Predictions of a model fitted to DFT for possibly hypothetical materials (not simulated directly)

compound; space group; system; theory; remark; result
YS/Si (001) contact; -; -; ML-r2SCAN; -; specific interfacial energy 0.73 J/m^2
(100) C5H13NO surface; P212121; -; ML-r2SCAN; -; ΔE_H* (r2SCAN) 0.98 eV
β-AlGaO3/β-Al0.25In0.25Ga1.5O3 heterojunction, strained to β-Al1.5In0.25Ga0.25O3 (−201); -; -; an ML model of a dielectric-dependent hybrid+SOC; this method failed a lab check; conduction band discontinuity ΔEc (positive if higher in the second layer) -0.78 eV
non-crystalline Si0.59Mg0.31Y0.1O0.91N0.49; -; -; an ML model of a learned potential; -; dens. 3.07 g/cm^3
MgMn2CuAs2O12; P-1; -; ML-r2SCAN; -; estimated Eg 0.84 eV
TiSi2 (010) (Cmcm)/rhombohedral BaTiF6 (10-10) contact; -; -; ML-r2SCAN+rVV10 with HSE06 band edges; this method failed a lab check; n-type Schottky barrier 0.54 eV
non-crystalline La2O3-SiO2-B2O3 (molar ratio 40:57.1:2.9); -; -; ML-r2SCAN+rVV10; a learned potential made the glass; ΔEf -3.47 eV/atom
monolayer MoS2 on Sb(01-12); -; -; ML-r2SCAN+rVV10; -; unrelaxed work of adhesion 0.36 J/m^2
a-In0.8Sr0.2O1.2N0.13 on a Ge substrate; -; -; ML-r2SCAN with hybrid band edges; "a learned potential made the glass; this method failed a lab check"; conduction band discontinuity (insulator relative to the semiconductor) -0.39 eV
Ta2AlC/InGaP2 (110) contact; -; -; ML-r2SCAN with HSE06 band edges; this method failed a lab check; n-type Schottky barrier 0.55 eV
a-Ni89Sc11; -; -; ML-r2SCAN; a learned potential made the glass; ΔEf -0.05 eV/atom
KZrFeCoTeS3; Cmcm; -; ML-r2SCAN; -; estimated Eg 0.03 eV
TlAg(TeO4)2; C2/m; -; ML-HSE06; -; estimated Eg 0.86 eV
non-crystalline S54Si38Ag4Ge4; -; -; ML-r2SCAN with HSE06's shift; "a learned potential made the glass; this method failed a lab check"; estimated Tauc gap energy ET 2.44 eV
NaVP2Se6; C2; -; ML-r2SCAN+rVV10; -; estimated Eg 0.49 eV
GeSe2; I-42d; Sb on Ge's site; ML-DD-RSH-CAM; further charges may be stable; (+/0) thermodynamic transition level above the valence band edge 1.47 eV
BiSc4Te3; C2/m; -; ML-HSE06; -; estimated Eg 0.00 eV
tetragonal Sn (101) deposited on cubic InSb (100); -; -; ML-r2SCAN+rVV10; this method failed a lab check; work of separation 0.95 J/m^2
(111) Ba2Zn3Se5 surface; Cm; -; ML-r2SCAN+D4; -; ionisation energy 4.98 eV
SrSnOSe2; P212121; Sr diffusion via vacancies, ion charge: 2, path: the easiest; ML-r2SCAN on a learned potential's paths; -; diffusion barrier 1.00 eV
CdV2O6; Pbcn; -; ML-r2SCAN+U; -; rigidity modulus 51 GPa
R-3m Ba3As2O8(0001) on Pm-3m RbAu(110); -; -; ML-r2SCAN+rVV10; this method failed a lab check; work of separation 0.52 J/m^2
amorphous Ge33Ga13S54; -; -; ML-r2SCAN+D3; a learned potential made the glass; formation energy E_f -0.34 eV/atom
bcc Mo (110)/rhombohedral InSe (0001) contact; -; -; ML-r2SCAN+rVV10 with HSE06 band edges; this method failed a lab check; n-type Schottky barrier 0.57 eV